These calculated values have been blurred a little, so none is exact.

Based on approximate PBE0, the trap level Et − Ev (4+/3+) for a nearest-neighbor N_{O}–Si_{Hf} pair in zircon-type hafnium(IV) silicate (remark: N_O–Si_Hf(+4) may not be converged) is estimated at about 0.30 eV.
In the approximate LDA (Quantum ESPRESSO, on a learned potential's structure) description of a Σ5(210) Cu GB with S_Cu at the compressed site, the energy of segregation per defect is about -1.13 eV.
Checked the approximate HSE06 + spin-orbit coupling conduction band offset Ec(Hg0.25Mg0.75S) − Ec(MgS) for a MgS/HgxMg1−xS (x = 0.25) heterostructure, pseudomorphic on GaAs(001) and got -0.98 eV.
Property: conduction band offset Ec(HfNI) − Ec(GaS); system: monolayer HfNI stacked on monolayer GaS; approximate r²SCAN+rVV10 with HSE06 band edges value: about -0.17 eV.
